Estimated by a model fitted to DFT

We ran surrogate r2SCAN+rVV10 on Fm-3m Al(100) on Cmcm TiSi2(010) and found that its work of separation is 2.9 J/m². When α-Ge3N4(10-10) deposited on cubic Rb2Te(110) is calculated with surrogate r2SCAN+rVV10, the work of separation is 1.3 J/m².